ML-r2SCAN+rVV10 gives Ga2PtSe4 (I-42m, no. 121) (temperature: 300 K) a heat capacity at constant volume (C_v) of 1.63 MJ/(m³ K).

ML-r2SCAN meta-GGA gives CaB2S4 (Cc) (at 300 K) a heat capacity at constant volume (C_v) of 1.69 MJ/(m³ K).

ML-r2SCAN+rVV10 predicts that TmGd3S6 (R3m, no. 160) (temperature: 300 K) has a heat capacity at constant volume (C_v) of 1.58 MJ/(m³ K).

ML-r2SCAN meta-GGA gives AgCa4Sb3O12 (Im-3m, no. 229) (temperature: 300 K) a heat capacity at constant volume (C_v) of 2.56 MJ/(m³ K).

ML-r2SCAN+rVV10 predicts that Sr32Sb16Te7Se (Pmmm, no. 47) (temperature: 300 K) has a heat capacity at constant volume (C_v) of 1.09 MJ/(m³ K).

ML-r2SCAN meta-GGA predicts that CdBaF4 (Cmc21, no. 36) (temperature: 300 K) has a heat capacity at constant volume (C_v) of 2.28 MJ/(m³ K).

ML-r2SCAN meta-GGA predicts that CuInW2F8 (C2/c) (at 300 K) has a heat capacity at constant volume (C_v) of 2.23 MJ/(m³ K).

ML-r2SCAN meta-GGA predicts that Zn4In6Se13 (I-43m) (at 300 K) has a heat capacity at constant volume (C_v) of 1.46 MJ/(m³ K).